Surrogate-model predictions

Calculations on N on the O site beside a Ge_Sn substitution in rutile SnO2 with ML-HSE06 (remark: shallow levels aren't counted) yield a thermodynamic charge transition level (+2/0) from the valence band of 1.05 eV.
With ML-HSE06, we obtain for the Ge_Ga-V_Ga pair in zinc-blende GaP a binding energy (positive if they attract) (Ge_Ga(+1) + v_Ga(-3) → Ge_Ga–v_Ga(-2)) of 1.09 eV.
With surrogate HSE06, we obtain for a vacancy left by a missing Si atom directly beside one Na atom in an interstitial position in c-Si a binding energy in the neutral charge state of 1.45 eV.
With estimated HSE06, we obtain for one Cu atom in place of a host Ga atom with N occupying one Sb site as its nearest neighbour in GaSb-I (remark: shallow levels aren't counted) a ε(-1/-2) above the valence band maximum of 0.21 eV.
Calculations on vacancy-mediated Na_In (V_In partner), q = -5 in bixbyite In2O3 with estimated r2SCAN yield a migration barrier of 1.93 eV.
With ML-HSE06, we obtain for a nearest-neighbor pair of a Cu interstitial and substitutional C on the Hf sublattice in monoclinic HfO2 (remark: shallow levels aren't counted) a +3/+2 level relative to the VBM of 0.62 eV.
With estimated HSE06, we obtain for the nearest-neighbour configuration of a single Na interstitial and the O vacancy in α-Al2O3 (remark: shallow levels aren't counted) a -1/-3 charge-state transition energy above the VBM of 8.02 eV.
Calculations on the B interstitial in Ir (fcc) with surrogate r2SCAN yield a kinetic barrier to long-range diffusion of 1.68 eV.
Calculations on the Nb_Ga substitutional defect with O substituting for N as its nearest neighbour in wurtzite GaN with ML-estimated HSE06 yield a binding energy for Nb_Ga(+2) + O_N(+1) → Nb_Ga–O_N(+3) of -1.28 eV.
Calculations on Pt migration by the interstitial mechanism in YF3 (Pnma) (orthorhombic, charge +1) with ML-r2SCAN yield a migration barrier of 1.43 eV.
Calculations on the Ba_Ga substitutional defect adjacent to Li at a site normally held by Ga in beta-Ga2O3 (C2/m) with surrogate HSE06 (remark: shallow levels aren't counted) yield a -1/-3 level below the conduction band minimum of 1.61 eV.
Calculations on Al on Ge's site next to Al on Ge's site in SiGe, ordered as zinc blende (the real alloy is random) with surrogate HSE06 yield a charge-neutral pair binding energy of -0.01 eV.